Rough figures, taken from calculations and perturbed at random

1. Hf0.5Zr0.5O2 in hafnia's polar orthorhombic form, with Hf and Zr in alternate (001) planes, Al_Hf substitution paired with a vacancy on the O site: approximate HSE06 binding energy in the neutral charge state 3.54 eV
2. ZB InP, O replacing a P atom next to a H atom at an interstitial site: approximate HSE06 (remark: O_P–H_i(0) has rearranged away from the named sites) neutral binding energy 1.42 eV
3. alpha-quartz SiO2, Al in place of one Si atom paired with a H atom at an interstitial site: approximate HSE06 fixed-charge binding energy (q = +1) 0.89 eV
4. bulk 2H-MoS2, C on the S sublattice with Ta on the Mo sublattice as its nearest neighbour: approximate HSE06 binding energy in the neutral charge state -0.31 eV